Machine-learning estimates, not calculations

formula, functional, remark, result
C2 Ni5Ge3(100) on Imma BaAg2(011), ML-r²SCAN+rVV10, -, work per unit area to separate the interface into two free surfaces 1.98 J m⁻²
LaGa2(10-12) on a hexagonal boron nitride (0001) substrate, ML-r²SCAN+rVV10, this method failed a lab check: work of separation, work per unit area to separate the interface into two free surfaces 0.47 J m⁻²
nickel(001)/tantalum carbide (001) (rock salt structure) interface, ML-r²SCAN+rVV10, "this method has passed no lab check, and failed one on pairs that react", reversible work per unit area to separate the interface into two free surfaces 3.45 J m⁻²
zirconium disilicide (010) on a thorium oxytelluride (001) substrate, ML-r²SCAN+rVV10, this method failed a lab check: work of separation, work per unit area to separate the interface into two free surfaces 1.18 J m⁻²
P63/mmc Cr2AlC(0001) on Im-3m V(111), ML-r²SCAN+rVV10, -, work per unit area to separate the interface into two free surfaces 5.11 J m⁻²
titanium(10-10) on a body-centered cubic tungsten(110) substrate, ML-r²SCAN+rVV10, -, work per unit area to separate the interface into two free surfaces 5.94 J m⁻²
lithium iodide (100) on a lanthanum copper oxysulfide (102) substrate, ML-r²SCAN+rVV10, -, work per unit area to separate the interface into two free surfaces 0.45 J m⁻²
F-43m TiPtGe(110) on Im-3 IrAs3(110), ML-r²SCAN+rVV10, -, work per unit area to separate the interface into two free surfaces 2.9 J m⁻²
Tl(0001) on MgTiO3(0001) (ilmenite structure), ML-r²SCAN+rVV10, this method failed a lab check: a work of adhesion's change between two substrates, reversible work per unit area to separate the interface into two free surfaces 0.67 J m⁻²
Fm-3m Au(100) on Fm-3m Ag(100), ML-r²SCAN+rVV10, -, work per unit area to separate the interface into two free surfaces 2.75 J m⁻²
YbIn(110) on a tantalum phosphide (001) substrate, ML-r²SCAN+rVV10, -, work per unit area to separate the interface into two free surfaces 3.1 J m⁻²
Pd3Sn(111) on a molybdenum diselenide (0001) substrate, ML-r²SCAN+rVV10, this method failed a lab check: work of separation, work per unit area to separate the interface into two free surfaces 0.94 J m⁻²
Im-3m Fe(100) on Immm RbO(011), ML-r²SCAN+rVV10, this method failed a lab check: work of separation, work per unit area to separate the interface into two free surfaces 0.01 J m⁻²
Y2BiO2(001) on an yttrium dodecaboride (100) substrate, ML-r²SCAN+rVV10, -, work per unit area to separate the interface into two free surfaces 3.44 J m⁻²
Cu3Al(001) on a barium bromide (101) substrate, ML-r²SCAN+rVV10, this method failed a lab check: work of separation, work per unit area to separate the interface into two free surfaces 0.45 J m⁻²
cadmium fluoride (111) on a Ca3VN3(001) substrate, ML-r²SCAN+rVV10, -, work per unit area to separate the interface into two free surfaces 2 J m⁻²
magnesium indium sulfide (100) on a Cu2HgGeS4(001) substrate, ML-r²SCAN+rVV10, -, work per unit area to separate the interface into two free surfaces 0.46 J m⁻²
tungsten diselenide (0001) on a lutetium phosphate (100) substrate, ML-r²SCAN+rVV10, -, work per unit area to separate the interface into two free surfaces 0.33 J m⁻²
PtAl(100) on a Hf3Te2(001) substrate, ML-r²SCAN+rVV10, -, work per unit area to separate the interface into two free surfaces 0.71 J m⁻²
iron platinum (001) on a titanium dioxide (101) [I4_1/amd] substrate, ML-r²SCAN+rVV10, this method failed a lab check: work of separation, work per unit area to separate the interface into two free surfaces 1.8 J m⁻²
TiAl(101) on CaTiO3(001) (orthorhombic perovskite structure), ML-r²SCAN+rVV10, this method failed a lab check: a work of adhesion's change between two substrates, reversible work per unit area to separate the interface into two free surfaces 1.87 J m⁻²
tantalum disilicide (10-10) on a dysprosium(0001) substrate, ML-r²SCAN+rVV10, -, work per unit area to separate the interface into two free surfaces 3.42 J m⁻²
Fm-3m Pd(111) on Fm-3m Co2MnSn(110), ML-r²SCAN+rVV10, -, work per unit area to separate the interface into two free surfaces 4.07 J m⁻²
hexagonal lanthanum(0001) on a lead telluride (110) substrate, ML-r²SCAN+rVV10, this method failed a lab check: work of separation, work per unit area to separate the interface into two free surfaces 1.6 J m⁻²